ML-r²SCAN+U+rVV10 predicts that cubic Fr2RbMoBr6 (No. 225) has a total magnon bandwidth W_mag of 0.7 meV. ML-r²SCAN+rVV10 shifted to the HSE06 gap gives cubic Rb3Sb (No. 225) an estimated onset–gap separation (E_onset − E_gap) of 0.20 eV. ML-r²SCAN predicts that LiCa3In (Cmcm) has a ρλ product along the best axis of 23 ×10⁻¹⁶ Ω m². ML-r²SCAN shifted to the HSE06 gap gives trigonal RbLi2LaTa2O8 (No. 164) a refractive index along the c axis at 589 nm of 1.8.